A fitted model's guesses for materials that may not exist.

compound & space group & theory & largest atomic moment [μB] \\
\hline
MgNiO2 & Pm & ML-r2SCAN+U & 1.67 \\
Ba3TiVO7 & I4mm & ML-r2SCAN+U & 0.79 \\
Sr3NiO4 & C2/m & ML-r2SCAN+U & 1.63 \\
manganous hydroxide (Mn(OH)₂) & No. 164 & ML-r2SCAN+U & 4.3 \\
Yb2NiO4 & Cccm & ML-r2SCAN+U & 1.62 \\
Fe₂SiC₃ & No. 36 & ML-r2SCAN & 1.91 \\
Sr2Ce5Th2S2O14 & Fddd & ML-r2SCAN+U & 0.70 \\
CrMn₂O₇ & No. 20 & ML-r2SCAN+rVV10 & 2.38 \\
MnPt₂Te₄ & No. 164 & ML-r2SCAN+rVV10 & 4.2 \\
Gd3Pu3Fe2N16 & P1 & ML-r2SCAN & 7.2 \\
Mn₇RuO₁₆ & No. 65 & ML-r2SCAN+U & 2.72 \\
TiMn₂O₅ & No. 63 & ML-r2SCAN+U & 3.35 \\
Ir₅Ge₇ & No. 107 & ML-r2SCAN & 0.188 \\
ZrFeLa & No. 62 & ML-r2SCAN & 2.23 \\
Fe6Ni7Pd6 & C2/m & ML-r2SCAN & 3.28 \\
NaCaMgFeGe₄O₁₂ & No. 5 & ML-r2SCAN+U & 4.0 \\